Surrogate-model predictions

- R-3 CaSnO3 (0001) with a Fm-3m Ir2P (100) overlayer: ML-estimated r2SCAN+rVV10 (remark: this method failed a lab check: work of separation) interface separation energy 1.2 J/m²
- Pna21 CdP2(010) on Pca21 HfO2(100): ML-estimated r2SCAN+rVV10 interface separation energy 0.66 J/m²
- Ir (001)/C54-type TiSi2 (010): ML-estimated r2SCAN+rVV10 (remark: this method has passed no lab check, and failed one on pairs that react) work of interfacial separation per unit area 5.16 J/m²
- I4/mcm Hf2Ge (101) with a P21/c Pd7Se2 (001) overlayer: ML-estimated r2SCAN+rVV10 interface separation energy 3.77 J/m²
- Fm-3m LiF (100) with a Fd-3m ZnCr2O4 (100) overlayer: ML-estimated r2SCAN+rVV10 interface separation energy 0.53 J/m²
- Pm-3m YPd3 (111) with a P4/mmm TiAlN2 (001) [rock salt (100)] overlayer: ML-estimated r2SCAN+rVV10 interface separation energy 2.42 J/m²
- Fm-3m Pt(100) on F-43m GaP(110): ML-estimated r2SCAN+rVV10 (remark: this method failed a lab check: work of separation) interface separation energy 3.67 J/m²
- Fm-3m YH2(110) on R-3c InF3(0001): ML-estimated r2SCAN+rVV10 (remark: this method failed a lab check: work of separation) interface separation energy 2.19 J/m²
- I4/mmm TiGa3 (112) with a R-3m Sb (0001) overlayer: ML-estimated r2SCAN+rVV10 interface separation energy 0.92 J/m²
- Fm-3m LaP (100) with a P-421m BaSe3 (100) overlayer: ML-estimated r2SCAN+rVV10 interface separation energy 0.96 J/m²
- Pm-3n Nb3Sn (111) with a P-6m2 MoC (11-20) overlayer: ML-estimated r2SCAN+rVV10 interface separation energy 4.09 J/m²
- P213 RhSi (111) with a R-3m PtCoO2 (0001) overlayer: ML-estimated r2SCAN+rVV10 interface separation energy 5.11 J/m²
- Pm-3m ZrRu (100) with a P4/mbm Hf3Ge2 (110) overlayer: ML-estimated r2SCAN+rVV10 interface separation energy 5.19 J/m²
- Fm-3m CaS (100) with a P6/mmm YCu5 (10-10) overlayer: ML-estimated r2SCAN+rVV10 (remark: this method failed a lab check: work of separation) interface separation energy 1 J/m²
- P21/m In6S7 (001) with a P4/mmm PdHg (101) overlayer: ML-estimated r2SCAN+rVV10 (remark: this method failed a lab check: work of separation) interface separation energy 0.63 J/m²
- P21/m ZrS3 (001) with a Pnnm CuSe2 (010) overlayer: ML-estimated r2SCAN+rVV10 (remark: this method failed a lab check: work of separation) interface separation energy 0.31 J/m²
- R-3 SbI3 (01-12) with a Pnma BaBr2 (001) overlayer: ML-estimated r2SCAN+rVV10 interface separation energy 0.25 J/m²
- R-3m MoB2 (10-14) with an I41/amd Sn (110) overlayer: ML-estimated r2SCAN+rVV10 interface separation energy 1.99 J/m²
- P21/m Ir4Si5 (001) with a Fm-3m LaH2 (111) overlayer: ML-estimated r2SCAN+rVV10 interface separation energy 2.49 J/m²
- Fm-3m NiSi2 (110) with a Pm-3m ScRh3 (111) overlayer: ML-estimated r2SCAN+rVV10 interface separation energy 4.01 J/m²
- Aem2 Ta3S2(010) on Fm-3m Al(111): ML-estimated r2SCAN+rVV10 interface separation energy 0.52 J/m²
- F-43m AlSb (111)B with a R-3 ZnTiO3 (0001) overlayer: ML-estimated r2SCAN+rVV10 interface separation energy 1.7 J/m²
- P63/mmc Sc2O2S(0001) on Immm CsS(010): ML-estimated r2SCAN+rVV10 interface separation energy 0.33 J/m²
- P4/mmm NbRu (101) with a Pm-3m CuAu3 (111) overlayer: ML-estimated r2SCAN+rVV10 interface separation energy 3.47 J/m²